# Properties predicted by machine learning for real and hypothetical materials (not calculations)

amorphous Ta1O1.52N0.65 on monolayer MoTe2 by ML-r2SCAN with hybrid band edges (remark: a learned potential made the glass; this method failed a lab check) -> electron barrier 0.18 eV
amorphous Sc0.8Nd0.2O1.29N0.14 on InAlAs2 by ML-r2SCAN with hybrid band edges (remark: a learned potential made the glass; this method failed a lab check; 4f levels left out) -> electron barrier 1.70 eV
Si–amorphous Ge2Sm2O7 interface by ML-r2SCAN with hybrid band edges (remark: a learned potential made the glass; this method failed a lab check; 4f levels left out) -> electron barrier 1.21 eV
GaAs–amorphous B0.8Ca0.2O1.4 interface by ML-r2SCAN with hybrid band edges (remark: a learned potential made the glass; this method failed a lab check) -> electron barrier 3.50 eV
InGaP2–amorphous La0.8Sn0.2O1.6 interface by ML-r2SCAN with hybrid band edges (remark: a learned potential made the glass; this method failed a lab check) -> electron barrier 1.31 eV
InP–amorphous Nb0.8Sc0.2O2.3 interface by ML-r2SCAN with hybrid band edges (remark: a learned potential made the glass; this method failed a lab check) -> electron barrier 1.46 eV
1L-WS2–amorphous Zr0.6Hf0.4O1.22N0.52 interface by ML-r2SCAN with hybrid band edges (remark: a learned potential made the glass; this method failed a lab check) -> electron barrier 1.19 eV
Ga2AsSb–amorphous TiO2 interface by ML-r2SCAN with hybrid band edges (remark: a learned potential made the glass; this method failed a lab check) -> electron barrier 0.97 eV